{"compound": "amorphous Zr57Mn37Bi6 oxide", "method": "ML-r²SCAN+rVV10", "remark": "a learned potential made the glass", "modulus of elasticity in tension [GPa]": 91}
{"compound": "Si24.1Bi7.6Ca4.3O64 glass", "method": "ML-r²SCAN+rVV10", "remark": "a learned potential made the glass", "modulus of elasticity in tension [GPa]": 60}
{"compound": "Y–Sc–O–N glass (39 at.% Y, 2.5 at.% Sc, 50.9 at.% O and 7.6 at.% N)", "method": "ML-r²SCAN+rVV10", "remark": "a learned potential made the glass", "modulus of elasticity in tension [GPa]": 109}
{"compound": "amorphous Si42Ge13Te45", "method": "ML-r²SCAN+rVV10", "remark": "a learned potential made the glass", "modulus of elasticity in tension [GPa]": 33.5}
{"compound": "Hf17Zr11.8Ta3.9O67.3 glass", "method": "ML-r²SCAN+rVV10", "remark": "a learned potential made the glass", "modulus of elasticity in tension [GPa]": 140}
{"compound": "amorphous Ba59Hf33La8", "method": "ML-DFT-r2SCAN", "remark": "a learned potential made the glass; the modulus is about 15% above a fully relaxed glass's", "modulus of elasticity in tension [GPa]": 19.6}
{"compound": "Si22.8Ge6.8B4.4O65.9 glass", "method": "ML-r²SCAN+rVV10", "remark": "a learned potential made the glass", "modulus of elasticity in tension [GPa]": 55}
{"compound": "a-B0.72Te0.17W0.11O1.75", "method": "ML-r²SCAN+rVV10", "remark": "a learned potential made the glass", "modulus of elasticity in tension [GPa]": 37.8}
{"compound": "amorphous Ta79P21", "method": "ML-DFT-r2SCAN", "remark": "a learned potential made the glass; the modulus is about 15% above a fully relaxed glass's", "modulus of elasticity in tension [GPa]": 186}
{"compound": "glassy CoTaZr (atomic ratio Co:Ta:Zr = 69:20:11)", "method": "ML-DFT-r2SCAN", "remark": "a learned potential made the glass; the modulus is about 15% above a fully relaxed glass's", "modulus of elasticity in tension [GPa]": 148}
{"compound": "amorphous Ag9Se49In32Te10", "method": "ML-r²SCAN+rVV10", "remark": "a learned potential made the glass", "modulus of elasticity in tension [GPa]": 34.1}
{"compound": "W–O–N glass (26.5 at.% W, 61.8 at.% O and 11.8 at.% N)", "method": "ML-r²SCAN+rVV10", "remark": "a learned potential made the glass", "modulus of elasticity in tension [GPa]": 56}
{"compound": "amorphous Sn53Pd33Zr9Te5 oxide", "method": "ML-r²SCAN+rVV10", "remark": "a learned potential made the glass", "modulus of elasticity in tension [GPa]": 105}
{"compound": "La–Sn–Si–O–N glass (26.4 at.% La, 9.8 at.% Sn, 6.4 at.% Si, 28.1 at.% O and 29.3 at.% N)", "method": "ML-r²SCAN+rVV10", "remark": "a learned potential made the glass", "modulus of elasticity in tension [GPa]": 84}
{"compound": "Bi–Al–O–N glass (41.8 at.% Bi, 4.6 at.% Al, 21.4 at.% O and 32.1 at.% N)", "method": "ML-r²SCAN+rVV10", "remark": "a learned potential made the glass", "modulus of elasticity in tension [GPa]": 45.8}
{"compound": "B32.1Ti4.3Ge2.3O61.3 glass", "method": "ML-r²SCAN+rVV10", "remark": "a learned potential made the glass", "modulus of elasticity in tension [GPa]": 35.5}